Output of a DFT surrogate for known or invented materials (not calculations)

calcium selenide (CaSe) (space group Fm-3m), H at an interstitial site by an ML model of the study of a defect (r²SCAN+rVV10, against HSE06's band edges) (remark: further charges may be stable) → defect's formation energy in mid-gap, under the growth that favours it 2.25 eV
Al7Cu21Sb2S29 (space group I-42m), (301) surface by ML-DFT-r2SCAN → work function 5.52 eV